# Values estimated by a neural network for possibly hypothetical materials (not first-principles results)

ZrHfON glass (23.7 at.% Zr, 13.3 at.% Hf, 40.9 at.% O and 22 at.% N) by ML-r2SCAN+rVV10 (remark: a learned potential made the glass) => energy of formation -2.94 eV atom⁻¹
RbBa₄SmTaSbO₁₁ in R3, #146 by ML-PBE0 => high-frequency dielectric constant 3.71
zirconium tantalum lanthanum oxide glass (Zr₀.₃₇Ta₀.₃₅La₀.₂₈O₂.₀₃₅) by ML-r2SCAN+rVV10 (remark: a learned potential made the glass) => Young's modulus (Y) 103 GPa
La₂NiHfO₆ in P2₁/c, #14 by ML-r²SCAN => effective mass of electrons 9.4 m_0
Sr2HfO4 in Pbam, (111) surface by ML-RPBE => ΔE_S (RPBE) -0.17 eV
(010)-oriented Ca₃Cu₈O₁₁ surface in Ama2, #40 by ML-r²SCAN => ionization potential 4.91 eV
Cu2VRh5Ni2 in P4/mbm, (110) surface by ML-r²SCAN => work function Φ 4.70 eV
Y₆AsTe₃Se₂ in C2/m, #12 by ML-r2SCAN+rVV10 => plasma frequency 3.08 eV
Sb-Ge-Se-Ga glass (27 at.% Ge, 25 at.% Se and 11 at.% Ga, balance Sb) by ML-r²SCAN (remark: a learned potential made the glass) => εs 28.3
Co₃Pd₅ in P4/mmm, #123 by ML-r2SCAN+rVV10 => modulus of rigidity (G) 75 GPa
C₁₁H₁₄N₄O₉Zn in P1̄, #2 by ML-r2SCAN+rVV10 => estimated E_gap 2.86 eV
cubic NaCl(100)/cubic GaN(110) by ML-r2SCAN+rVV10 (remark: this method failed a lab check) => work of separation 0.55 J m-2